According to ML-r2SCAN, amorphous BBaYON (25.7 at.% B, 14.9 at.% Ba, 4.5 at.% Y, 43.9 at.% O and 11 at.% N) (remark: a learned potential made the glass) has a low-frequency dielectric constant of 10.5.
At the ML-r2SCAN level, amorphous zinc hafnium tin oxide (Hf/(Zn+Hf+Sn) = 0.17, Sn/(Zn+Hf+Sn) = 0.1) (remark: a learned potential made the glass) shows a low-frequency dielectric constant of 14.9.
According to ML-r2SCAN, amorphous aluminum barium lutetium lead oxide (Ba/(Al+Ba+Lu+Pb) = 0.28, Lu/(Al+Ba+Lu+Pb) = 0.11, Pb/(Al+Ba+Lu+Pb) = 0.06) (remark: a learned potential made the glass) has a low-frequency dielectric constant of 11.4.
At the ML-r2SCAN level, amorphous In69Ni16Zn15 oxide (remark: a learned potential made the glass) shows a low-frequency dielectric constant of 15.5.
According to ML-r2SCAN, amorphous lanthanum aluminum barium oxide (La₀.₇₈Al₀.₁₈Ba₀.₀₄O₁.₄₈) (remark: a learned potential made the glass) has a low-frequency dielectric constant of 23.3.
According to ML-r2SCAN, amorphous silicon potassium boron sodium oxide (K/(Si+K+B+Na) = 0.18, B/(Si+K+B+Na) = 0.07, Na/(Si+K+B+Na) = 0.05) (remark: a learned potential made the glass) has a low-frequency dielectric constant of 5.05.
At the ML-r2SCAN level, amorphous indium tin tantalum oxide (Sn/(In+Sn+Ta) = 0.36, Ta/(In+Sn+Ta) = 0.28) (remark: a learned potential made the glass) shows a low-frequency dielectric constant of 16.4.
At the ML-r2SCAN level, amorphous hafnium scandium oxide (Hf₀.₇₆Sc₀.₂₄O₁.₈₈) (remark: a learned potential made the glass) shows a low-frequency dielectric constant of 19.6.
According to ML-r2SCAN, amorphous aluminum silicon phosphorus oxide (Si/(Al+Si+P) = 0.39, P/(Al+Si+P) = 0.18) (remark: a learned potential made the glass) has a low-frequency dielectric constant of 4.91.
At the ML-r2SCAN level, amorphous Se-Te-As (26 at.% Te and 12 at.% As, balance Se) (remark: a learned potential made the glass) shows a low-frequency dielectric constant of 16.9.
At the ML-r2SCAN level, amorphous W47Ge27Si26 oxide (remark: a learned potential made the glass) shows a low-frequency dielectric constant of 6.80.
According to ML-r2SCAN, amorphous Si85Y8Cu7 oxynitride with 6% N (remark: a learned potential made the glass) has a low-frequency dielectric constant of 5.19.
According to ML-r2SCAN, amorphous titanium strontium lanthanum magnesium oxide (Sr/(Ti+Sr+La+Mg) = 0.3, La/(Ti+Sr+La+Mg) = 0.2, Mg/(Ti+Sr+La+Mg) = 0.16) (remark: a learned potential made the glass) has a low-frequency dielectric constant of 17.6.
At the ML-r2SCAN level, amorphous aluminum zirconium boron oxide (Zr/(Al+Zr+B) = 0.23, B/(Al+Zr+B) = 0.08) (remark: a learned potential made the glass) shows a low-frequency dielectric constant of 11.4.
According to ML-r2SCAN, amorphous ITZO (Sn:In:Zn = 45:31:24) (remark: a learned potential made the glass) has a low-frequency dielectric constant of 15.2.
At the ML-r2SCAN level, amorphous Ti86Sc14 oxide (remark: a learned potential made the glass) shows a low-frequency dielectric constant of 30.3.
At the ML-r2SCAN level, amorphous ZrPbAlON (19.6 at.% Zr, 16 at.% Pb, 8.9 at.% Al, 29.4 at.% O and 26.1 at.% N) (remark: a learned potential made the glass) shows a low-frequency dielectric constant of 23.7.
According to ML-r2SCAN, amorphous In76Sn14Ga10 oxide (remark: a learned potential made the glass) has a low-frequency dielectric constant of 15.7.
According to ML-r2SCAN, amorphous lead aluminum niobium oxide (Al/(Pb+Al+Nb) = 0.41, Nb/(Pb+Al+Nb) = 0.1) (remark: a learned potential made the glass) has a low-frequency dielectric constant of 16.0.
At the ML-r2SCAN level, amorphous tin gallium indium zirconium oxide (Ga/(Sn+Ga+In+Zr) = 0.2, In/(Sn+Ga+In+Zr) = 0.17, Zr/(Sn+Ga+In+Zr) = 0.05) (remark: a learned potential made the glass) shows a low-frequency dielectric constant of 14.7.
According to ML-r2SCAN, amorphous germanium silicon niobium oxide (Si/(Ge+Si+Nb) = 0.25, Nb/(Ge+Si+Nb) = 0.15) (remark: a learned potential made the glass) has a low-frequency dielectric constant of 6.08.
At the ML-r2SCAN level, amorphous Ti49Lu30La21 oxynitride with 49% N (remark: a learned potential made the glass) shows a low-frequency dielectric constant of 25.6.
At the ML-r2SCAN level, amorphous In56Sn26Ga10Zr8 oxide (remark: a learned potential made the glass) shows a low-frequency dielectric constant of 16.0.
According to ML-r2SCAN, amorphous silicon lutetium oxide (Si₀.₈Lu₀.₂O₁.₉) (remark: a learned potential made the glass) has a low-frequency dielectric constant of 5.53.